Learned estimates of DFT results for materials that may not exist.

ML-r2SCAN+rVV10 predicts that amorphous Se21S79 (remark: a learned potential made the glass) has a Young's modulus (Y) of 10.6 GPa.